Machine-learning estimates for real and hypothetical materials (not calculations).

Q: What does ML-r²SCAN give for Cu2PH3 (space group #121)?
A: The highest longitudinal piezoelectric charge constant d is 1.4 pC/N.

Q: What does ML-r2SCAN and HSE06 give for WNbGaO6 (space group #113)?
A: The highest longitudinal piezoelectric charge constant d is 2.3 pC/N.

Task: estimate the ML-r²SCAN result for Be3CrN4 (space group Pmn21).
Answer: highest longitudinal piezoelectric charge constant d 2.4 pC/N

Task: estimate the ML-r²SCAN result for Nb2BaTeO9 (space group #4).
Answer: highest longitudinal piezoelectric charge constant d 11.1 pC/N

Task: estimate the ML-r²SCAN result for HgAl4As4Se (space group R3m).
Answer: highest longitudinal piezoelectric charge constant d 1.6 pC/N

Task: estimate the ML-r²SCAN result for ZrCaLi2F8 (space group #82).
Answer: highest longitudinal piezoelectric charge constant d 1.2 pC/N

Task: estimate the ML-r2SCAN+U and HSE06 result for V2NiO6 (space group #31).
Answer: highest longitudinal piezoelectric charge constant d 6.9 pC/N

Q: What does ML-r2SCAN+rVV10 and r2SCAN give for ordered In0.25Ga0.75Se (space group #186)?
A: The highest longitudinal piezoelectric charge constant d is 0.7 pC/N.

Task: estimate the ML-PBEsol+U result for EuLi2SiO4 (space group #152).
Answer: highest longitudinal piezoelectric charge constant d 1.2 pC/N

Q: What does ML-r²SCAN give for ordered ZnSiAs0.5P1.5 (space group #5)?
A: The highest longitudinal piezoelectric charge constant d is 0.6 pC/N.

Q: What does ML-PBEsol+U give for IrLaSbO6 (space group #149)?
A: The highest longitudinal piezoelectric charge constant d is 2.7 pC/N.

Q: What does ML-r²SCAN give for GaMg2AgS4 (space group #121)?
A: The highest longitudinal piezoelectric charge constant d is 4.9 pC/N.